# Estimates from a network trained on simulations for materials that may not exist (not first-principles results)

MnAu2Sn3 [Cmmm] was studied in ML-r²SCAN, quasi-harmonic to first order, where its α_V/3 at 300 K (r2SCAN) equals 17.7 ppm/°C.
Within ML-r²SCAN+U, Sr2MoO4(2 1 1) [Pbca] is found to have a specific surface energy of 1.11 J/m².
Within ML-r²SCAN with HSE06 band edges, an YGa/AlN(000-1) stack (remark: this method failed a lab check) is found to have an electron Schottky barrier of 2.32 eV.
amorphous Ta63Zr35Si2 oxide was studied in ML-r²SCAN+rVV10 (remark: a learned potential made the glass), where its tensile modulus equals 104 GPa.
bilayer Zr2AsTe2 was studied in ML-r²SCAN+rVV10 (remark: this method failed a lab check), where its interfacial work of separation equals 0.359 J/m².
N on Se's site in Li2NpSe3 [Cmmm] was studied in ML-DD-RSH-CAM (remark: further charges may be stable), where its (0/-1) defect level above the top of the valence band equals 0.69 eV.
Within an ML model of a dielectric-dependent hybrid+SOC, the β-In0.25Al0.75GaO3/β-Ga0.75Al1.25O3 heterojunction, (010) orientation, at the in-plane lattice constant of β-In0.25Ga1.75O3 (remark: this method failed a lab check) is found to have a valence-band offset (β-Al0.75In0.25GaO3 minus β-Al1.25Ga0.75O3) of 0.08 eV.
Within ML-DFT-PBEsol, Ta4MoRhSe12 [P-3m1] is found to have an incompressibility of 40.0 GPa.
Germanium dissolved at low concentration in fcc aluminium was studied in ML-DFT (r2SCAN), where its E_sol relative to the pure solute element equals 0.68 eV.
Within ML-DFT (r2SCAN), amorphous zirconium silicon scandium oxide (Zr0.71Si0.23Sc0.06O1.97) (remark: a learned potential made the glass) is found to have a low-frequency dielectric constant of 17.6.
Within ML-r²SCAN with hybrid band edges, amorphous Lu0.6B0.4O1.5 on monolayer MoS2 (remark: a learned potential made the glass; this method failed a lab check) is found to have a conduction-band offset (Lu0.6B0.4O1.5 minus MoS2) of 3.24 eV.
LiGaF4 [I41/amd] was studied in ML-r²SCAN+rVV10, where its incompressibility equals 90 GPa.
Within ML-r²SCAN+rVV10, ZnBe2Se3 [Imm2] (temperature: 300) is found to have a κ_L (avg., isotopically pure, 300 K, r2SCAN-BTE) of 29.2 W m⁻¹ K⁻¹.
Within ML-r²SCAN with HSE06 band edges, Zr on Hg's site in HgBe3S4 [R3m] (in the growth that favours it most) (remark: further charges may be stable) is found to have a defect formation energy with E_F halfway between the VBM and CBM of 2.46 eV.
Pb2CdO2ICl(1 0 -1) [Cm] was studied in ML-r²SCAN+rVV10, where its ionisation energy equals 5.96 eV.
a-SiBON (34.3 at.% Si, 2.6 at.% B, 44.2 at.% O and 18.9 at.% N) was studied in ML-r²SCAN with HSE06's shift (remark: a learned potential made the glass; this method failed a lab check), where its estimated optical band gap E_g from the Tauc plot equals 5.46 eV.
K2AgBO3 [C2] was studied in ML-hybrid DFT (HSE06), where its high-frequency dielectric constant equals 2.73.
Within ML-DFT (r2SCAN), PdSc6Se3S2 [C2/m] is found to have a plasma energy ħω_p of 2.57 eV.
Within ML-r²SCAN+rVV10, the TiN(001)–FeB-type TiSi(001) interface (remark: this method failed a lab check) is found to have an ideal work of separation (W_sep) of 1.73 J/m².
Within ML-DFT (r2SCAN), RbSc2Hf5N8 [Immm] is found to have an enthalpy of formation of -1.85 eV per atom.
Within ML-hybrid DFT (HSE06), a-As-Se-S-Ga (25 at.% Se, 24 at.% S and 4 at.% Ga, balance As) (remark: a learned potential made the glass) is found to have an estimated E_g (without band tails) of 2.14 eV.
PuRh4B4 [P42/nmc] was studied in ML-DFT (r2SCAN), where its estimated band gap equals 0.00 eV.
the AgCu2PS4(110) (Pmn21)/Ge(110) (Fd-3m) heterojunction was studied in ML-r²SCAN+rVV10 with HSE06 band edges, where its valence-band offset (AgCu2PS4 minus Ge) equals -1.17 eV.
Ti4AgN2 [Cmcm] was studied in ML-DFT (r2SCAN), where its incompressibility equals 189 GPa.
BaTaNbO6 [P2/m] was studied in ML-DFT (r2SCAN), where its high-frequency dielectric constant equals 4.04.
KInSiTe4 [C2] was studied in ML-r²SCAN+rVV10, quasi-harmonic to first order, where its α_V/3 at 300 K (r2SCAN) equals 20.7 ppm/°C.
Within ML-r²SCAN with HSE06 band edges, a CaSi/O-terminated diamond(110) stack (remark: this method failed a lab check) is found to have an electron Schottky barrier of 2.20 eV.
CuGa2 on β-Ga2O3(-201) was studied in ML-r²SCAN with HSE06 band edges (remark: this method failed a lab check), where its electron Schottky barrier equals 0.40 eV.
the In(101)–rock salt-type SrO(110) interface was studied in ML-r²SCAN+rVV10 with HSE06 band edges, where its electron Schottky barrier equals 1.22 eV.
YZr2In4AgAu8(1 0 0) [I4/mmm] was studied in ML-DFT-PBEsol, where its electron work function equals 4.36 eV.
Within ML-DFT (r2SCAN), Ca3MgPdO6 [R-3c] is found to have an average electron effective mass of 6.0 m_0.
amorphous La81Au19 oxide was studied in ML-DFT (r2SCAN) (remark: a learned potential made the glass), where its low-frequency dielectric constant equals 24.1.